Machine-learning estimates, not calculations

Q: What does ML-r²SCAN+rVV10 give for P42/mnm CoGa3(111) on Pnma GeSe(100) (remark: this method failed a lab check: work of separation)?
A: The work of separation is 0.89 J/m2.

Task: estimate the ML-r²SCAN+rVV10 result for a film of Li₂O (111) (Fm3̄m) on BaF₂ (111) (Fm3̄m).
Answer: work of separation 0.35 J/m2

Task: estimate the ML-r²SCAN+rVV10 result for a film of FePt (001) (P4/mmm) on Po (100) (Pm3̄m).
Answer: work of separation 2.5 J/m2

Task: estimate the ML-r²SCAN+rVV10 result for a film of ScB₁₂ (100) (Fm3̄m) on GeSe (001) (Pnma) (remark: this method failed a lab check: work of separation).
Answer: work of separation 1.24 J/m2

Q: What does ML-r²SCAN+rVV10 give for a film of Nb₂AlC (0001) (P6₃/mmc) on BeO (0001)A (P6₃mc) (remark: this method failed a lab check: work of separation)?
A: The work of separation is 2.99 J/m2.

Task: estimate the ML-r²SCAN+rVV10 result for a film of NiB (111) (Cmcm) on AgLaOS (102) (P4/nmm) (remark: this method failed a lab check: work of separation).
Answer: work of separation 1.44 J/m2

Q: What does ML-r²SCAN+rVV10 give for a film of Sn (101) (I4₁/amd) on Ca₃AsN (110) (Pnma) (remark: this method failed a lab check: work of separation)?
A: The work of separation is 1.18 J/m2.

Task: estimate the ML-r²SCAN+rVV10 result for the interface between Rh (111) and C (110) (diamond structure) (remark: this method failed its lab check).
Answer: work of separation 5.02 J/m2

Q: What does ML-r²SCAN+rVV10 give for a film of VRh₃ (100) (Pm3̄m) on LaPb₃ (100) (Pm3̄m)?
A: The work of separation is 2.85 J/m2.

Q: What does ML-r²SCAN+rVV10 give for Fm-3m Al(100) on Pm-3m SrHg(100)?
A: The work of separation is 1.82 J/m2.

Task: estimate the ML-r²SCAN+rVV10 result for a film of Cu₂SnTe₃ (010) (Imm2) on GaN (101̄0) (P6₃mc) (remark: this method failed a lab check: work of separation).
Answer: work of separation 0.59 J/m2

Task: estimate the ML-r²SCAN+rVV10 result for a film of MnPt (110) (P4/mmm) on LaRu₂ (110) (Fd3̄m).
Answer: work of separation 3.64 J/m2

Q: What does ML-r²SCAN+rVV10 give for the interface between Pb (111) and TiSi₂ (111) (C54 structure) (remark: this method has passed no lab check, and failed one on pairs that react)?
A: The work of separation is 0.97 J/m2.

Task: estimate the ML-r²SCAN+rVV10 result for P6222 NbGe2(10-10) on P63/mmc Co(10-10).
Answer: work of separation 3.33 J/m2

Task: estimate the ML-r²SCAN+rVV10 result for a film of Mo (100) (Im3̄m) on MgPd (100) (Pm3̄m).
Answer: work of separation 4.59 J/m2

Q: What does ML-r²SCAN+rVV10 give for a film of Fe (110) (Im3̄m) on ZrW₂ (111) (Fd3̄m)?
A: The work of separation is 5.41 J/m2.

Q: What does ML-r²SCAN+rVV10 give for a film of Sr₃SnO (100) (Pm3̄m) on Au (111) (Fm3̄m)?
A: The work of separation is 2.06 J/m2.

Task: estimate the ML-r²SCAN+rVV10 result for Pnma ZrGe(010) on Fm-3m Li2S(111) (remark: this method failed a lab check: work of separation).
Answer: work of separation 0.85 J/m2

Q: What does ML-r²SCAN+rVV10 give for a film of W (100) (Im3̄m) on SrNbO₃ (101) (Pnma)?
A: The work of separation is 3.15 J/m2.

Q: What does ML-r²SCAN+rVV10 give for a film of Li (111) (Im3̄m) on Ca₃SiO (110) (Pnma) (remark: this method failed a lab check: work of separation)?
A: The work of separation is 1.15 J/m2.

Task: estimate the ML-r²SCAN+rVV10 result for P4/mmm FePt(101) on Fm-3m PbS(110) (remark: this method failed a lab check: work of separation).
Answer: work of separation 1.25 J/m2

Task: estimate the ML-r²SCAN+rVV10 result for a film of Ba₂BiSbO₆ (101̄1) (R3̄) on Cu₂O (111) (Pn3̄m).
Answer: work of separation 1.12 J/m2

Q: What does ML-r²SCAN+rVV10 give for a film of B₁₃C₂ (011̄5) (R3̄m) on Ti (101̄0) (P6₃/mmc)?
A: The work of separation is 6.19 J/m2.

Task: estimate the ML-r²SCAN+rVV10 result for a film of LaCuOS (102) (P4/nmm) on InP (110) (F4̄3m).
Answer: work of separation 0.85 J/m2

Task: estimate the ML-r²SCAN+rVV10 result for a film of Ag (100) (Fm3̄m) on InS (100) (Pnnm) (remark: this method failed a lab check: work of separation).
Answer: work of separation 0.74 J/m2

Task: estimate the ML-r²SCAN+rVV10 result for a film of Co₂Al₉ (101) (P2₁/c) on ZrO₂ (101) (P4₂/nmc) (remark: this method failed a lab check: work of separation).
Answer: work of separation 1.61 J/m2

Task: estimate the ML-r²SCAN+rVV10 result for a film of MnPd (110) (P4/mmm) on SrCN₂ (011̄2) (R3̄m) (remark: this method failed a lab check: work of separation).
Answer: work of separation 0.78 J/m2

Q: What does ML-r²SCAN+rVV10 give for Pm-3m TlBr(100) on I-42m Cu2HgGeS4(001)?
A: The work of separation is 0.34 J/m2.

Task: estimate the ML-r²SCAN+rVV10 result for a film of V₃Ge (110) (Pm3̄n) on PdS (101) (P4₂/m) (remark: this method failed a lab check: work of separation).
Answer: work of separation 4.72 J/m2

Q: What does ML-r²SCAN+rVV10 give for a film of MoTe₂ (001) (P2₁/m) on YGe (111) (Cmcm)?
A: The work of separation is 0.75 J/m2.

Q: What does ML-r²SCAN+rVV10 give for a film of CoGe (110) (C2/m) on KErS₂ (101̄4) (R3̄m) (remark: this method failed a lab check: work of separation)?
A: The work of separation is 0.91 J/m2.

Task: estimate the ML-r²SCAN+rVV10 result for a film of Cu₂GeTe₃ (010) (Imm2) on SrAs (101̄0) (P6̄2m) (remark: this method failed a lab check: work of separation).
Answer: work of separation 0.89 J/m2